# Approximate values from a learned model (not simulated directly)

| Formula | Space group | Case | Method | E_form [eV] |
|---|---|---|---|---|
| Pa2CuCd3 | Pmm2 | neutral Cu vacancy, Cu-rich | ML-r2SCAN | 0.96 |
| cubic CsAl2Te3 | Pm-3n, No. 223 | neutral V_Te center, μ_Te at the Te-rich limit | ML-r²SCAN+rVV10 | 2.34 |
| cubic YTa63N64 | Fm-3m, No. 225 | neutral V_N center, μ_N at the N-rich limit | ML-r2SCAN | -0.20 |
| orthorhombic Y6Sc9Ni4N6 | Iba2, No. 45 | neutral V_N center, μ_N at the N-rich limit | ML-r2SCAN | 4.25 |
| GaThTe3 | R-3 | neutral Ga vacancy, Ga-rich | ML-r²SCAN+rVV10 | 0.89 |
| hexagonal ZrTa2ZnNi2 | P63mc, No. 186 | neutral V_Zn center, μ_Zn at the Zn-rich limit | ML-r2SCAN | 2.45 |
| rhombohedral Y2Cu5Zn12 | R-3m, No. 166 | neutral V_Cu center, μ_Cu at the Cu-rich limit | ML-r2SCAN | 0.84 |
| LiMgNbO4 | P4322 | neutral Mg vacancy, Mg-rich | ML-r²SCAN+U | 9.69 |
| tetragonal Cu2MgGeTe4 | I-42m, No. 121 | neutral V_Cu center, μ_Cu at the Cu-rich limit | ML-r2SCAN | 0.26 |
| trigonal Th7Fe2Ge4Rh5 | P31c, No. 159 | neutral V_Fe center, μ_Fe at the Fe-rich limit | ML-r2SCAN | 0.32 |
| rhombohedral MnSnO3 | R-3, No. 148 | neutral V_O center, μ_O at the O-rich limit | ML-HSE06 | 4.10 |
| cubic BiTi4Se8 | F-43m, No. 216 | neutral V_Se center, μ_Se at the Se-rich limit | ML-r2SCAN | 2.32 |
| Mn2DyScO6 | P21/c | neutral Mn vacancy, Mn-rich | ML-r2SCAN | 4.36 |
| SrCaInN | Cmcm | neutral N vacancy, N-rich | ML-r2SCAN | 1.26 |
| cubic YRh2Al | Fm-3m, No. 225 | neutral V_Y center, μ_Y at the Y-rich limit | ML-r2SCAN | 2.43 |
| Hf3N4 | Pnma | neutral Hf vacancy, Hf-rich | ML-r2SCAN | 9.62 |